In5Ba (space group Immm, No. 71)
functional: ML-DFT-r2SCAN
RMS Fermi velocity: 8.0 ×10⁵ m/s

Pt3Mg2Ge2 (space group P4/nmm, No. 129)
functional: ML-DFT-r2SCAN
ε_2^inter(0.75 eV): 44.0

Zn3V3C (space group Fd-3m, No. 227)
functional: ML-DFT-r2SCAN
perceptual lightness L*: 76.9

Rh7In4Zn (space group P2_1/c, No. 14)
functional: ML-DFT-r2SCAN
calculated density: 11.0 g/cm³